Estimated by a model fitted to DFT

## calcium (001)/lanthanum aluminate (10−14) interface
ML-r2SCAN+rVV10 results
remark: this method failed a lab check: a work of adhesion's change between two substrates
reversible work per unit area to separate the interface into two free surfaces: 1.19 J/m^2

## HoTl (100) [Pm-3m]/YPt3 (100) [Pm-3m] junction
ML-r2SCAN+rVV10 results
work per unit area to separate the interface into two free surfaces: 4.55 J/m^2

## SrAg5 (10-10) [P6/mmm]/MgPd (100) [Pm-3m] junction
ML-r2SCAN+rVV10 results
work per unit area to separate the interface into two free surfaces: 2.37 J/m^2

## Fm-3m CoSi2(111) on P63/mmc Er(0001)
ML-r2SCAN+rVV10 results
work per unit area to separate the interface into two free surfaces: 4.19 J/m^2

## TiRu (110) [Pm-3m]/cadmium selenide (0001)A [P63mc] junction
ML-r2SCAN+rVV10 results
remark: this method failed a lab check: work of separation
work per unit area to separate the interface into two free surfaces: 1.93 J/m^2

## magnesium (10-10) [P63/mmc]/Ti6O (10-10) [P-31c] junction
ML-r2SCAN+rVV10 results
work per unit area to separate the interface into two free surfaces: 2.41 J/m^2

## dihafnium sulfide (10-10) [P63/mmc]/lanthanum indate (110) [Pnma] junction
ML-r2SCAN+rVV10 results
remark: this method failed a lab check: work of separation
work per unit area to separate the interface into two free surfaces: 2.09 J/m^2

## TbMg (110) [Pm-3m]/LaNi2 (100) [Fd-3m] junction
ML-r2SCAN+rVV10 results
work per unit area to separate the interface into two free surfaces: 2.25 J/m^2

## YNiSb (100) [F-43m]/cadmium fluoride (111) [Fm-3m] junction
ML-r2SCAN+rVV10 results
work per unit area to separate the interface into two free surfaces: 1.25 J/m^2

## tantalum monoboride (010) [Cmcm]/palladium (110) [Fm-3m] junction
ML-r2SCAN+rVV10 results
work per unit area to separate the interface into two free surfaces: 5.46 J/m^2

## iron(II,III) oxide (111) [Fd-3m]/ruthenium (0001) [P63/mmc] junction
ML-r2SCAN+rVV10 results
work per unit area to separate the interface into two free surfaces: 3.18 J/m^2

## OsAl2 (001) [I4/mmm]/SiGe (110) [F-43m] junction
ML-r2SCAN+rVV10 results
work per unit area to separate the interface into two free surfaces: 2.26 J/m^2

## tungsten carbide (10-10) [P-6m2]/Ba4As2O (001) [I4/mmm] junction
ML-r2SCAN+rVV10 results
remark: this method failed a lab check: work of separation
work per unit area to separate the interface into two free surfaces: 1.2 J/m^2

## RbLuSe2 (10-14) [R-3m]/SrAgP (10-10) [P63/mmc] junction
ML-r2SCAN+rVV10 results
work per unit area to separate the interface into two free surfaces: 0.61 J/m^2

## copper gallium diselenide (110) [I-42d]/TiNb3O6 (10-11) [R-3] junction
ML-r2SCAN+rVV10 results
work per unit area to separate the interface into two free surfaces: 0.96 J/m^2

## Pm-3m MgAg(111) on Pm-3m NdCd(111)
ML-r2SCAN+rVV10 results
work per unit area to separate the interface into two free surfaces: 1.93 J/m^2

## Im-3m Nb(111) on Fm-3m Al(100)
ML-r2SCAN+rVV10 results
work per unit area to separate the interface into two free surfaces: 3.85 J/m^2

## zirconium triselenide (001) [P21/m]/Sr3Ti2O7 (001) [I4/mmm] junction
ML-r2SCAN+rVV10 results
work per unit area to separate the interface into two free surfaces: 0.41 J/m^2

## KDyS2 (10-14) [R-3m]/gallium antimonide (110) [F-43m] junction
ML-r2SCAN+rVV10 results
work per unit area to separate the interface into two free surfaces: 0.43 J/m^2

## P4/mmm CuAu(101) on Fm-3m Al(100)
ML-r2SCAN+rVV10 results
work per unit area to separate the interface into two free surfaces: 2.75 J/m^2

## AlTi4N3 (0001) [P63/mmc]/LaNi2 (110) [Fd-3m] junction
ML-r2SCAN+rVV10 results
work per unit area to separate the interface into two free surfaces: 3.85 J/m^2

## Ti5Al2C3 (0001) [R-3m]/Cu3Sn (100) [Pmmn] junction
ML-r2SCAN+rVV10 results
work per unit area to separate the interface into two free surfaces: 3.53 J/m^2

## P63/mmc Nb4AlC3(0001) on I-42d MgSiAs2(110)
ML-r2SCAN+rVV10 results
remark: this method failed a lab check: work of separation
work per unit area to separate the interface into two free surfaces: 2.77 J/m^2

## Hf5Te4 (100) [I4/m]/LaCu2 (10-10) [P6/mmm] junction
ML-r2SCAN+rVV10 results
work per unit area to separate the interface into two free surfaces: 1.23 J/m^2